# Estimates from a network trained on simulations

Calculations on the O_F defect in PtF4 (space group Fdd2) with ML-r2SCAN with HSE06 band edges (remark: further charges may be stable) yield a (+/0) thermodynamic transition level above the valence band edge of 0.26 eV.
With ML-r2SCAN+rVV10 with HSE06 band edges, we obtain for F-43m BeS(110) contacted by Pm-3m ScRh3(100), lattice match 2 (remark: this method failed a lab check) a φBn of 1.60 eV.
Calculations on a-Si0.69Sc0.31O1.507N0.225 with ML-r2SCAN+rVV10 (remark: a learned potential made the glass) yield a tensile modulus of 95 GPa.
Calculations on MoNi6Co (space group P6_3mc) with ML-r2SCAN (remark: without LO-TO splitting) yield a highest phonon wavenumber at q = 0 (without LO–TO splitting) of 320 cm-1.
Calculations on Sr3Cr2O8 (space group P1) (at 300 K) with ML-r2SCAN+U yield a phonon thermal conductivity of the isotopically pure crystal of 1.44 W/mK.
With ML-r2SCAN+U and HSE06, we obtain for Li3Ra5O12F (space group P6_3/m) a total (electronic + ionic) dielectric constant of 11.4.
With ML-r2SCAN+rVV10, we obtain for Zn3MgSr4Se2S6 (space group Pnma) a shear elastic modulus of 31.5 GPa.
Calculations on Bi(0001)/PbF2(111) (fluorite structure) with ML-r2SCAN+rVV10 with HSE06 band edges yield a φBn of 2.25 eV.
With ML-r2SCAN, we obtain for CaPd6Sb6 (space group Immm) a shear elastic modulus of 30.9 GPa.
With ML-r2SCAN+rVV10, we obtain for K5Se2I (space group I4/mcm) (remark: without LO-TO splitting) a highest phonon wavenumber at q = 0 (without LO–TO splitting) of 166 cm-1.
Calculations on Y3LiO6 (space group P3) with ML-HSE06 yield an estimated band gap Eg of 5.19 eV.
Calculations on Fm-3m SrCl2(110) grown on I4/mmm BaO2(001) with ML-r2SCAN+rVV10 (remark: this method failed a lab check) yield a W_sep of 0.41 J m⁻².
Calculations on Ca4PoSe3 (space group R-3m) with ML-r2SCAN yield a compression modulus of 47.0 GPa.
With ML-r2SCAN, we obtain for Cu5La2Ge3 (space group Ibam) a formation energy from the elements of -0.47 eV/atom.
Calculations on Tc4VTi3C4 (space group Pma2) with ML-PBEsol yield a compression modulus of 290 GPa.
Calculations on I2Cl (space group C2) with ML-r2SCAN+rVV10 yield a total (electronic + ionic) dielectric constant of 11.6.